Estimates, from a fitted model

For each compound: ML-estimated elastic constant C44 [GPa]; ML-estimated volume per atom [Å³]
P1 Si2 [P6422], 44.3 18.5
CeP0.01S0.99, 28.2 24
Ta0.027Ru0.973, 186 13.7
Cu0.8Fe0.2O, 31.5 11.1
Bi2 Te7 Ti2, 19.0 30
Mn0.97Fe0.03, 109 12.3
Eu1 O3 Rb3, 13.7 23
Al0.8Co6.0672As0.2528W0.88, 142 11.6